Values estimated by a neural network for materials that may not exist (not first-principles results).

When CsAgI2(0 1 0) (Cmc21, no. 36) is calculated with ML-r²SCAN, the surface energy is 0.10 J/m2.
We ran ML-r²SCAN on a dilute solid solution of chromium in Ru (P63/mmc, no. 194) and found that its heat of solution from its element is 0.19 eV.
We ran ML-r2SCAN+rVV10 with HSE06 band edges on monoclinic BeP2(110) deposited on tetragonal CuGaS2(110) and found that its valence offset (film less substrate) is 0.39 eV.
When the junction between GaSb and Ga0.625In0.375Sb, (110) orientation, at the in-plane lattice constant of GaSb is calculated with ML-HSE06 with spin–orbit coupling (remark: this method failed a lab check), the electron barrier from the first layer into the second is -0.06 eV.
We ran ML-r²SCAN on FeB4 on diamond(111) and found that its interface energy is 3.35 J/m².
When the point defect Al(Mg) in norsethite BaMg(CO3)2 (R-3c, no. 167) is calculated with ML-r2SCAN with HSE06 band edges (remark: further charges may be stable), the transition level above valence band (+1/0) is 5.10 eV.
When CsLa2Ni4As4O2 (I4/mmm, no. 139) is calculated with ML-r²SCAN, the shear modulus is 31.6 GPa.
We ran ML-r2SCAN+rVV10 with HSE06 band edges on the VN(100)/ML ZrNCl junction (remark: this method failed a lab check) and found that its electron barrier is 0.09 eV.
We ran ML-r2SCAN+rVV10 on a-Ge28As17Se55 (remark: a learned potential made the glass) and found that its density is 4.38 g/cm³.
When the point defect V(Se) in Hf2N2Se (Immm, no. 71) (in the growth that favours it most) is calculated with ML-r2SCAN with HSE06 band edges (remark: further charges may be stable), the formation energy with Fermi level in mid gap is 2.26 eV.
We ran ML-HSE06 with spin–orbit coupling on the junction between Ga0.3125Al0.6875N and In0.0625Al0.0625Ga0.875N, (10−10) orientation, at the in-plane lattice constant of GaN (remark: this method failed a lab check) and found that its hole barrier from the first layer into the second is -0.40 eV.
We ran ML-r2SCAN on a learned potential's paths on vacancy-mediated ruthenium self-diffusion in MgMoRu2 (Fm-3m, no. 225) (path: the easiest) and found that its migration barrier is 2.77 eV.
We ran ML-r²SCAN on Ca4Ti3O10 (P-42m, no. 111) and found that its predicted band gap is 2.48 eV.
When Ru(0001) in contact with Ti-terminated CaTiO3(010) is calculated with ML-r2SCAN+rVV10 (remark: this method failed a lab check), the work of separation is 1.87 J/m².
We ran ML-HSE06 on the (001) surface of BiOF (P4/nmm) (from the bulk band edges) and found that its ionization energy is 7.54 eV.
When RbPb2I5 (I4/mcm, no. 140) (at 300 K) is calculated with ML-r2SCAN+rVV10, the isotopically pure lattice thermal conductivity is 0.41 W/(m K).
We ran ML-r²SCAN on the (010) surface of AgInTeS (Cc) and found that its ionization energy is 5.67 eV.
We ran ML-r2SCAN+rVV10 on K2In3Ag2SbSe7 (P321, no. 150) and found that its hole mass is 0.81 m_e.
When HfO(C2O4) (C2/c, no. 15) is calculated with ML-r2SCAN+rVV10 (remark: without LO-TO splitting), the highest zone-center phonon frequency is 1698 cm-1.
When the junction between PbTi0.25Zr0.75O3 and CaTiO3, (001) orientation, at the in-plane lattice constant of KTaO3 is calculated with an ML model of a dielectric-dependent hybrid with spin–orbit coupling (remark: this method failed a lab check), the hole barrier from the first layer into the second is 0.87 eV.
We ran ML-HSE06 with spin–orbit coupling on the junction between Ge0.21875Si0.78125 and In0.3125Al0.6875As0.125P0.875, (001) orientation, at the in-plane lattice constant of GaAs0.375P0.625 (remark: this method failed a lab check) and found that its hole barrier from the first layer into the second is 0.59 eV.
When the Sn(101)/ML ZrSe3 junction is calculated with ML-r2SCAN+rVV10, the unrelaxed work of separation is 0.73 J/m².
We ran ML-r²SCAN on Co2FeGa(1 1 0) (Fm-3m, no. 225) and found that its adsorption energy of N by r2SCAN is -0.77 eV.
We ran ML-r²SCAN on Th4Ru7As6(1 0 0) (Im-3m, no. 229) and found that its surface energy is 1.64 J/m2.
We ran ML-r²SCAN on Sr15Ca5In2Ga6Ge4 (I4/mcm) and found that its bulk modulus is 30.3 GPa.
We ran ML-HSE06 with spin–orbit coupling on the junction between AlP0.5As0.5 and Ge, (001) orientation, at the in-plane lattice constant of GaAs (remark: this method failed a lab check) and found that its hole barrier from the first layer into the second is -1.40 eV.
We ran ML-r2SCAN+rVV10 with HSE06 band edges on Ga(010) in contact with ScPO4(100) and found that its electron barrier is 2.05 eV.
When a solid solution of magnesium in silver at a temperature of 900 K is calculated with ML-r²SCAN, the free energy of segregation to grain boundaries is -0.13 eV.
When the (11-20) surface of MgPtZn (P-62m) is calculated with ML-RPBE, the adsorption energy of N by RPBE is 0.93 eV.
We ran ML-r²SCAN on crystalline Ti3WN4 on amorphous HfSiO4 with 4.5 O/nm² between them (remark: a learned potential made the glass) and found that its unrelaxed work of separation is 2.91 J/m².
We ran an ML model of a dielectric-dependent hybrid with spin–orbit coupling on Sr0.5Ca0.5HfO3/NaSbO3 on SrTiO3(001) (remark: this method failed a lab check) and found that its electron barrier from the first layer into the second is -3.65 eV.
We ran ML-r2SCAN with HSE06 band edges on a RuO2 contact to diamond(100) (remark: this method failed a lab check) and found that its electron barrier is 3.91 eV.